Learned estimates of DFT results for materials that may not exist (not simulated directly)

With ML-r2SCAN with HSE06 band edges, we obtain for a Nb atom occupying a W lattice site (Nb_W) in LiGaW2O8 (P2/c, No. 13) (Δμ at the growth limit of lowest defect ΔHf) (remark: further charges may be stable) a defect formation enthalpy with the Fermi energy at midgap of 1.08 eV.
With ML-r2SCAN+rVV10 with HSE06 band edges, we obtain for a Si monovacancy (V_Si) in SiS2 (Immm, No. 71) (Δμ at the growth limit of lowest defect ΔHf) (remark: further charges may be stable) a defect formation enthalpy with the Fermi energy at midgap of 2.32 eV.
Calculations on a Cr atom occupying a Sn lattice site (Cr_Sn) in BeZnSn2As4 (I-4, No. 82) (Δμ at the growth limit of lowest defect ΔHf) with ML-r2SCAN with HSE06 band edges (remark: further charges may be stable) yield a defect formation enthalpy with the Fermi energy at midgap of 1.28 eV.
With ML-r2SCAN with HSE06 band edges, we obtain for Pt on Ge's site in Ag4HgGe2S7 (Cc) (in the growth that favours it most) (remark: further charges may be stable) a defect formation enthalpy with the Fermi energy at midgap of 1.59 eV.
Calculations on F vacancy in Ba3AlF9 (Pnma) (in the growth that favours it most) with ML-r2SCAN with HSE06 band edges (remark: further charges may be stable) yield a defect formation enthalpy with the Fermi energy at midgap of -1.04 eV.
Calculations on a Mg interstitial (Mg_i) in PbSe (Fm-3m, No. 225) with an ML model of the study of a defect (r2SCAN+rVV10, against HSE06's band edges) (remark: further charges may be stable) yield a defect formation energy at mid-gap under the most favorable growth conditions of 1.12 eV.
Calculations on a H self-interstitial (H_i) in KZn2(HAsO4)(AsO4) (P-1, No. 2) (Δμ at the growth limit of lowest defect ΔHf) with ML-r2SCAN with HSE06 band edges (remark: further charges may be stable) yield a defect formation enthalpy with the Fermi energy at midgap of 0.55 eV.
With ML-r2SCAN with HSE06 band edges, we obtain for interstitial H in KS2O3 (Cc) (in the growth that favours it most) (remark: further charges may be stable) a defect formation enthalpy with the Fermi energy at midgap of 1.38 eV.
Calculations on a Cu atom occupying a Ca lattice site (Cu_Ca) in Ca3Si2O7 (P2_1/c, No. 14) with an ML model of the study of a defect (r2SCAN, against HSE06's band edges) (remark: further charges may be stable) yield a defect formation energy at mid-gap under the most favorable growth conditions of 0.80 eV.
Calculations on a Fe atom occupying a Ta lattice site (Fe_Ta) in M-TbTaO4 (Δμ at the growth limit of lowest defect ΔHf) with ML-r2SCAN with HSE06 band edges (remark: further charges may be stable) yield a defect formation enthalpy with the Fermi energy at midgap of 0.35 eV.
With ML-r2SCAN with HSE06 band edges, we obtain for a Tl monovacancy (V_Tl) in LiBi2TlTe5 (Cmc2_1, No. 36) (Δμ at the growth limit of lowest defect ΔHf) (remark: further charges may be stable) a defect formation enthalpy with the Fermi energy at midgap of 0.50 eV.
With ML-r2SCAN+rVV10 with HSE06 band edges, we obtain for a Sn atom occupying an As lattice site (Sn_As) in CsAsSe2 (Pbca, No. 61) (Δμ at the growth limit of lowest defect ΔHf) (remark: further charges may be stable) a defect formation enthalpy with the Fermi energy at midgap of 0.73 eV.
Calculations on a Sc antisite on the Sn site (Sc_Sn) in Sc2SnTe4 (Fd-3m, No. 227) (Δμ at the growth limit of lowest defect ΔHf) with ML-r2SCAN+rVV10 with HSE06 band edges (remark: further charges may be stable) yield a defect formation enthalpy with the Fermi energy at midgap of 0.84 eV.
With ML-r2SCAN+rVV10 with HSE06 band edges, we obtain for P on Br's site in Ba2MgBr2F4 (P21/c) (in the growth that favours it most) (remark: further charges may be stable) a defect formation enthalpy with the Fermi energy at midgap of 2.46 eV.
Calculations on a F atom occupying an O lattice site (F_O) in Ca11Al14O32 (C2, No. 5) (Δμ at the growth limit of lowest defect ΔHf) with ML-r2SCAN with HSE06 band edges (remark: further charges may be stable) yield a defect formation enthalpy with the Fermi energy at midgap of -0.99 eV.
Calculations on a Mo atom occupying an Y lattice site (Mo_Y) in Y3IrO6 (R-3, No. 148) (Δμ at the growth limit of lowest defect ΔHf) with ML-r2SCAN with HSE06 band edges (remark: further charges may be stable) yield a defect formation enthalpy with the Fermi energy at midgap of 2.90 eV.